# Approximate values from a learned model for materials that may not exist (not calculations)

- P6/mmm VB2(10-12) on Pm-3m BaZrO3(100): ML-r2SCAN+rVV10 with HSE06 band edges (remark: this method failed a lab check) Schottky barrier to the conduction band 1.35 eV
- orthorhombic Fe3Al2Si4 (001) contact on orthorhombic LiC (112): ML-r2SCAN+rVV10 with HSE06 band edges (remark: this method failed a lab check) Schottky barrier to the conduction band 0.73 eV
- fcc Al (100) contact on rhombohedral CuFeO2 (11-20): ML-r2SCAN+rVV10 with HSE06 band edges (remark: this method failed a lab check) Schottky barrier to the conduction band 0.75 eV
- monoclinic CuAl (001) contact on cubic SrTiO3 (110): ML-r2SCAN+rVV10 with HSE06 band edges (remark: this method failed a lab check) Schottky barrier to the conduction band 0.13 eV
- Pm-3m ZrRu(100) on F-43m InSb(111)A: ML-r2SCAN+rVV10 with HSE06 band edges (remark: this method failed a lab check) Schottky barrier to the conduction band -0.03 eV
- Cmcm VB(111) on I4/mmm Ba2HfS4(001): ML-r2SCAN+rVV10 with HSE06 band edges (remark: this method failed a lab check) Schottky barrier to the conduction band -0.81 eV
- TiSi2 (010) (Fddd) contact on orthorhombic BaSiN2 (010): ML-r2SCAN+rVV10 with HSE06 band edges (remark: this method failed a lab check) Schottky barrier to the conduction band 3.76 eV
- Im-3m Li(111) on I-42d AgGaSe2(101): ML-r2SCAN+rVV10 with HSE06 band edges (remark: this method failed a lab check) Schottky barrier to the conduction band -0.06 eV
- cubic TaN (100) contact on orthorhombic PbCl2 (001), lattice match 3: ML-r2SCAN+rVV10 with HSE06 band edges (remark: this method failed a lab check) Schottky barrier to the conduction band 0.42 eV
- cubic LaS (100) contact on orthorhombic PbCl2 (001): ML-r2SCAN+rVV10 with HSE06 band edges (remark: this method failed a lab check) Schottky barrier to the conduction band 0.17 eV
- fcc Rh (111) contact on hexagonal ZnS (0001)A [4H polytype]: ML-r2SCAN+rVV10 with HSE06 band edges (remark: this method failed a lab check) Schottky barrier to the conduction band 2.00 eV
- hexagonal NbN (10-12) contact on orthorhombic SrSnO3 (010), lattice match 2: ML-r2SCAN+rVV10 with HSE06 band edges (remark: this method failed a lab check) Schottky barrier to the conduction band -0.09 eV
- cubic LaB6 (111) contact on orthorhombic BaAu2P4 (011): ML-r2SCAN+rVV10 with HSE06 band edges (remark: this method failed a lab check) Schottky barrier to the conduction band 0.39 eV
- orthorhombic W2C (101) contact on orthorhombic Ag3PS4 (100), lattice match 2: ML-r2SCAN+rVV10 with HSE06 band edges (remark: this method failed a lab check) Schottky barrier to the conduction band 1.25 eV
- cubic FeCo (110) contact on rhombohedral Ba2BiSbO6 (11-20): ML-r2SCAN+rVV10 with HSE06 band edges (remark: this method failed a lab check) Schottky barrier to the conduction band 0.97 eV
- Fm-3m AcH2(111) on I4/mmm Ba2ZrO4(001): ML-r2SCAN+rVV10 with HSE06 band edges (remark: this method failed a lab check) Schottky barrier to the conduction band 0.36 eV
- hexagonal YGa2 (10-11) contact on spinel MgSc2S4 (110): ML-r2SCAN+rVV10 with HSE06 band edges (remark: this method failed a lab check) Schottky barrier to the conduction band 0.20 eV
- Fm-3m Pt(100) on Pm-3m Na3OCl(100): ML-r2SCAN+rVV10 with HSE06 band edges (remark: this method failed a lab check) Schottky barrier to the conduction band 1.04 eV
- tetragonal CoPt (001) contact on hexagonal AlN (11-20): ML-r2SCAN+rVV10 with HSE06 band edges (remark: this method failed a lab check) Schottky barrier to the conduction band 2.96 eV
- tetragonal Mo2B (211) contact on rhombohedral Al2O3 (01-12), lattice match 2: ML-r2SCAN+rVV10 with HSE06 band edges (remark: this method failed a lab check) Schottky barrier to the conduction band 3.74 eV
- cubic TiW (111) [bcc (111)] contact on trigonal Er2O2Se (0001): ML-r2SCAN+rVV10 with HSE06 band edges (remark: this method failed a lab check; 4f levels left out) Schottky barrier to the conduction band 0.93 eV
- fcc Pb (111) contact on cubic ErNiSb (100), lattice match 3: ML-r2SCAN+rVV10 with HSE06 band edges (remark: this method failed a lab check; 4f levels left out) Schottky barrier to the conduction band 0.21 eV
- tetragonal Sn (100) contact on α-Ge3N4 (10-10): ML-r2SCAN+rVV10 with HSE06 band edges (remark: this method failed a lab check) Schottky barrier to the conduction band 2.03 eV
- tetragonal CuAu (110) contact on tetragonal CuAlS2 (101): ML-r2SCAN+rVV10 with HSE06 band edges (remark: this method failed a lab check) Schottky barrier to the conduction band 1.88 eV